Estimated by a model fitted to DFT

{"compound": "α-alumina", "system": "pair made of an Al vacancy and a Fe dopant on an Al site", "method": "surrogate HSE", "remark": "shallow levels aren't counted", "charge-state transition level (4-/3-) referenced to the VBM [eV]": 5.61}
{"compound": "monoclinic zirconia", "space_group": "P21/c, monoclinic", "system": "pair made of an O antisite on the Zr site and a Mg dopant on a Zr site", "method": "estimated HSE", "binding energy of the complex (neutral pair from neutral constituents, energy released on pairing) [eV]": 1.39}
{"compound": "cubic gallium arsenide", "system": "pair made of a Fe dopant on a Ga site and a B dopant on a Ga site", "method": "estimated HSE", "remark": "shallow levels aren't counted", "charge-state transition level (1-/0) referenced to the VBM [eV]": 0.49}
{"compound": "wurtzite GaN", "space_group": "P63mc", "system": "Li on Ga's site next to interstitial Co", "method": "surrogate HSE", "remark": "shallow levels aren't counted", "charge-state transition level (1-/0) referenced to the VBM [eV]": 2.57}
{"compound": "β-silicon nitride", "system": "pair made of a Si antisite on the N site and a Sb dopant on a Si site", "method": "ML-estimated HSE", "binding energy of the complex (Sb_Si^• + Si_N^• → (Sb_Si–Si_N)^••, energy released on pairing) [eV]": 0.15}
{"compound": "IGZO (InGaZnO4)", "space_group": "P2/m, monoclinic", "system": "pair made of a Sc dopant on a Zn site and a Na dopant on a Zn site, an ordered alloy", "method": "surrogate HSE", "remark": "shallow levels aren't counted", "charge-state transition level (0/1+) referenced to the VBM [eV]": 0.11}
{"compound": "bixbyite indium oxide", "system": "pair made of a Mo dopant on an In site and a Li dopant on an In site", "method": "ML-predicted HSE", "binding energy of the complex (Li_In′ + Mo_In^••• → (Li_In–Mo_In)^••, energy released on pairing) [eV]": 1.7}
{"compound": "germanium-I", "system": "pair made of a Li interstitial defect and a Li interstitial defect", "method": "ML-predicted HSE", "remark": "shallow levels aren't counted", "charge-state transition level (0/2+) under the CBM [eV]": 0.12}
{"compound": "low quartz (silica)", "system": "pair made of a Sn dopant on a Si site and a Ca dopant on a Si site", "method": "estimated HSE", "remark": "shallow levels aren't counted", "charge-state transition level (0/1+) referenced to the VBM [eV]": 0.91}
{"compound": "ferroelectric orthorhombic hafnium oxide", "system": "pair made of a Sr dopant on a Hf site and a Cu dopant on a Hf site", "method": "ML-predicted HSE", "binding energy of the complex (Cu_Hf′′ + Sr_Hf′′ → (Cu_Hf–Sr_Hf)′′′′, energy released on pairing) [eV]": -0.09}
{"compound": "α-quartz germanium dioxide", "space_group": "P3121, trigonal", "system": "Se_i migration, 2- charge state", "method": "estimated r²SCAN", "migration barrier [eV]": 0.56}
{"compound": "bixbyite yttrium oxide", "space_group": "Ia-3, cubic", "system": "S_i migration, 2- charge state", "method": "ML-estimated r²SCAN", "migration barrier [eV]": 1.72}